Surrogate-model predictions for possibly hypothetical materials (not simulated directly).

Task: estimate the ML-DFT-r2SCAN result for trigonal Pr₅Lu₅Sb₂Pd₄ (P-3).
Answer: plasma frequency 1.86 eV

Task: estimate the ML-DFT-r2SCAN result for amorphous nickel-silicon-boron (73 at.% Ni, 9 at.% Si and 18 at.% B) (remark: a learned potential made the glass).
Answer: density 8.05 g/cm³

Task: estimate the ML-DFT-r2SCAN result for LiY(BH4)4 (Pmm2).
Answer: electronic permittivity 2.47

Q: What does an ML model of a dielectric-dependent hybrid+SOC give for the interface of β-Al₀.₇₅In₀.₅Ga₀.₇₅O₃ with β-AlGaO₃ on β-Ga₂O₃(−201) (remark: this method failed a lab check)?
A: The electron barrier from the first layer into the second is 0.63 eV.